Machine-learning estimates, not calculations

1. β-Ga2O3 in C2/m, Si_O-Y_Ga complex: ML-predicted HSE06 (remark: shallow levels aren't counted) (+1/0) level measured from the valence band maximum 2.66 eV
2. monoclinic ZrO2 in P21/c, Be on Zr's site next to Nb on Zr's site: ML-estimated HSE06 (remark: shallow levels aren't counted) ε(-2/-3) referenced to the valence band edge 4.79 eV
3. wurtzite AlN in P63mc, oxygen substituting for nitrogen paired with oxygen at a nitrogen site: ML-estimated HSE06 (remark: shallow levels aren't counted) location of ε(+2/0) above the valence band edge 4.26 eV
4. monoclinic HfO2, Ca at a Hf site paired with Te substituting for O: estimated HSE06 (remark: shallow levels aren't counted) thermodynamic +2/0 level above the valence band 1.86 eV
5. 4H-SiC, In on C's site next to interstitial O: surrogate HSE06 (remark: shallow levels aren't counted) transition level above valence band (0/-1) 1.96 eV
6. alpha-Al2O3 in R-3c, nearest-neighbor pair of Sb at an Al site and substitutional Hf on the Al sublattice: ML-estimated HSE06 (remark: shallow levels aren't counted) transition level above valence band (0/-1) 6.19 eV
7. 2H-MoS2, Si_Mo-Sn_Mo pair: ML-estimated HSE06 (remark: shallow levels aren't counted) (0/-1) level measured from the valence band maximum 0.05 eV
8. wurtzite GaN in P63mc, complex of a carbon atom at an interstitial site and an extra, interstitial chlorine atom: surrogate HSE06 (remark: shallow levels aren't counted) +1/0 thermodynamic level (from VBM) 2.38 eV